Machine-learning estimates, not calculations

ML-predicted r2SCAN+rVV10 gives the tetragonal FeNi(100)/cubic LiCl(100) interface (remark: this method failed a lab check: work of separation) a work of separation of 0.56 J/m².
ML-predicted r2SCAN+rVV10 gives the hexagonal Co(0001)/orthorhombic Ca3VN3(010) interface (remark: this method failed a lab check: work of separation) a work of separation of 1.31 J/m².
ML-predicted r2SCAN+rVV10 gives the hexagonal Sc5Ge3(10-11)/trigonal SrMg2Sb2(0001) interface (remark: this method failed a lab check: work of separation) a work of separation of 1.3 J/m².
ML-predicted r2SCAN+rVV10 gives Fm-3m Co2MnSn(100) on P63/mcm Zr5Si3(10-10) a work of separation of 4.43 J/m².
ML-predicted r2SCAN+rVV10 gives the MAX-phase Zr2InN(0001)/cubic LaZn(100) interface a work of separation of 3.13 J/m².
ML-predicted r2SCAN+rVV10 gives Im-3m Fe(110) on I4/mmm Ba3In2O6(001) (remark: this method failed a lab check: work of separation) a work of separation of 1.06 J/m².
ML-predicted r2SCAN+rVV10 gives the CsCl-type TmTl(100)/cubic C(100) interface (remark: this method failed a lab check: work of separation) a work of separation of 4.39 J/m².
ML-predicted r2SCAN+rVV10 predicts that P6/mmm NbAu2(10-10) on I4/mmm WSi2(001) has a work of separation of 4.41 J/m².
ML-predicted r2SCAN+rVV10 gives the trigonal Ta2C(01-11)/antiperovskite Ti3AlN(110) interface a work of separation of 4.11 J/m².
ML-predicted r2SCAN+rVV10 predicts that Fm-3m TaC(100) on Fd-3m LiZn(100) has a work of separation of 2.15 J/m².
ML-predicted r2SCAN+rVV10 predicts that P42/mnm IrO2(110) on Pm-3m RbCaF3(100) (remark: this method failed a lab check: work of separation) has a work of separation of 1.55 J/m².
ML-predicted r2SCAN+rVV10 gives the orthorhombic Nb2B3(010)/cubic ZnS(110) interface (remark: this method failed a lab check: work of separation) a work of separation of 2.18 J/m².
ML-predicted r2SCAN+rVV10 predicts that Fm-3m K2PdCl6(110) on Pm-3m SrTiO3(110) has a work of separation of 0.49 J/m².
ML-predicted r2SCAN+rVV10 predicts that a film of CuAu(101) on Si-terminated A15-type Mo3Si(110) (remark: this method has passed no lab check, and failed one on pairs that react) has a work of separation of 2.88 J/m².
ML-predicted r2SCAN+rVV10 gives the cubic TiW(110) [bcc (110)]/hexagonal CuS(0001) interface a work of separation of 4.38 J/m².
ML-predicted r2SCAN+rVV10 predicts that a film of V(110) on caesium chloride-type RuSi(110) (remark: this method has passed no lab check, and failed one on pairs that react) has a work of separation of 4.65 J/m².
ML-predicted r2SCAN+rVV10 gives Pm-3m YPd3(111) on Pmmn Ag3Sn(001) a work of separation of 2.61 J/m².
ML-predicted r2SCAN+rVV10 predicts that R-3m RbLaS2(10-14) on F-43m BN(110) has a work of separation of 0.39 J/m².
ML-predicted r2SCAN+rVV10 gives the fcc Pd(111)/cubic Fe4N(100) interface a work of separation of 4.86 J/m².
ML-predicted r2SCAN+rVV10 predicts that the cubic Ni3Ge(111)/rhombohedral InF3(01-12) interface (remark: this method failed a lab check: work of separation) has a work of separation of 0.73 J/m².
ML-predicted r2SCAN+rVV10 predicts that the trigonal Ta2C(01-11)/cubic ScNiSb(110) interface (remark: this method failed a lab check: work of separation) has a work of separation of 2.56 J/m².
ML-predicted r2SCAN+rVV10 predicts that the hexagonal YGa2(11-20)/hexagonal PtSb(10-10) interface has a work of separation of 1.6 J/m².
ML-predicted r2SCAN+rVV10 predicts that P63/mmc Cr2AlC(10-10) on P63/mmc PtSn(10-10) has a work of separation of 1.67 J/m².
ML-predicted r2SCAN+rVV10 gives the antiperovskite Ti3AlN(111)/tetragonal ZrH2(101) interface a work of separation of 3.1 J/m².